Neither calculated nor measured, every value below is a machine-learned model's estimate of what the named method would find. Some random noise has been added.

In the case of TaN-ended Ta2N(11-21) coated with TiN(001), with 9.8e14 chromium atoms per square centimetre at the boundary (remark: this method has passed no lab check, and failed one on pairs that react), the impurity-modified work of separation from estimated r²SCAN+rVV10 is 3.71 J/m².
For an overlayer of Mo(110) on C-ended W2C(110) with nitrogen impurities at 1.0e15 cm⁻² at the buried interface (remark: not checked against measurements), we find the estimated r2SCAN impurity-modified work of separation to be 2.2 J/m².
The short answer is that the estimated r2SCAN interfacial work of separation (both surfaces relaxed, impurity retained by the one that binds it more strongly) for a film of RuAl(110) on W2C(101) with oxygen at a coverage of 0.57 ML at the interface (remark: not checked against measurements) is 1.64 J/m².
Q: What is the estimated r2SCAN relaxed film-substrate work of separation for Bi(0001) on Ti-ended Ti2AlN(0001) with fluorine at 1 monolayer coverage between them (remark: not checked against measurements)? A: 0.8 J/m².
Estimated r2SCAN predicts the relaxed work of separation for the Al(001)/Mg-ended KMgF3(001) interface with a sheet density of 7.6e14 carbon atoms per cm² (remark: not checked against measurements) to be 0.6 J/m².
Method: estimated r²SCAN+rVV10; property: relaxed separation energy per unit area; structure: Be(0001) deposited over boron at an areal density of 9.8 nm^-2 on NiSi2(110) (remark: this method has passed no lab check, and failed one on pairs that react); value: about 2.18 J/m².
The estimated r²SCAN+rVV10 data give the work of separation for an interface holding 9.3 atoms/nm² of oxygen between TiN(001) and HfSi(111) (remark: this method has passed no lab check, and failed one on pairs that react) as about 1.18 J/m².
When a layer of Os(0001) on a substrate of rutile-type TiO2(100) with nitrogen at 8.9 atoms per nm² sandwiched between them (remark: this method failed a lab check: a work of adhesion's change between two substrates) is treated with estimated r²SCAN+rVV10, the relaxed work of separation (impurity left on the energetically preferred surface) is 0.4 J/m².
For the Pd(001)/W2C(111) stack with oxygen at 1/3 monolayer coverage between the layers (remark: this method has passed no lab check, and failed one on pairs that react), we find the estimated r²SCAN+rVV10 interfacial work of separation (both surfaces relaxed, impurity retained by the one that binds it more strongly) to be about 2.22 J/m².
